Calculated results with some random noise added

| compound | symmetry | system | theory | remark | result |
|---|---|---|---|---|---|
| ferroelectric orthorhombic hafnium oxide | - | Si_Hf–F_O | approximate HSE06 | some electrons of F_O–Si_Hf(-3) may be the host's own | binding energy of the complex ((F_O–Si_Hf) (q = -3) formed from F_O (q = -1) + Si_Hf (q = -2), isolated defects minus complex) 0.75 eV |
| α-Al2O3 | R-3c | Ge on Al's site next to Ti on Al's site | approximate HSE06 | - | binding energy of the complex ((Ge_Al–Ti_Al) (q = -2) formed from Ge_Al (q = -1) + Ti_Al (q = -1), isolated defects minus complex) -0.55 eV |